Estimates, from a fitted model

Columns: ML-estimated κ_L [W/(m K)]; ML-estimated Young modulus [GPa]; ML-estimated thermal conductivity [W m⁻¹ K⁻¹]; ML-estimated Debye temperature [K]
In2SnSe4 = 0.78 47.3 0.68 191
CrN2 (C2/m) = 60 591 47.4 993
Al0.73Co0.934Si0.3024As0.0336 = 13 258 38.8 583
cubic TeFeAs2 (No. 204) = 4.8 133 4.82 301
Sr0.94Os0.1Fe3.9Sb12.08 = 1.7 124 1.76 288
CeRhSb0.99Te0.01 = 2.5 108 1.70 239
Mg2SrP2 = 6.4 101 6.9 424
CoSi0.98Ge0.02 = 9 289 7.1 620
Mg0.7Ta0.81Co0.3Sb = 2.7 137 5.7 280
MgAlSbTe = 8 50 6.7 232
RuGe0.1Sb2Te0.9 = 1.3 102 2.08 237
CuIn0.62Al0.38Te2 = 3.9 55 2.62 206
AlLuAs2 = 7.2 85 5.9 263
Ca0.98Ru4As9.664Sb2.416 = 3.0 157 2.74 332
Ga2Eu3As4 = 1.8 77 2.12 241
TaSiNi = 10 296 10.1 412
Ag3Cd4Ca2Sb5 = 0.71 51 0.95 187
ZrOSb = 6.8 134 12.5 333
monoclinic Na2MgGe2Se6 (No. 9) = 0.78 30.3 0.86 190
CsGeSbTe5 = 0.37 21.9 0.453 130
Be2YbAs2 = 9 127 7.2 349
NdHf3Cu3S8 = 1.7 95 1.01 285
HgV2Ta = 12 166 18.9 258
cubic Sr0.9212Ba0.0588Fe4Sb12.08 (No. 204) = 1.7 122 1.85 290
SnTaLa = 3.7 91 3.01 200
CuIn0.7Al0.3Te2 = 3.7 54 2.51 203
Co25Sr6S27 = 3.7 97 1.96 335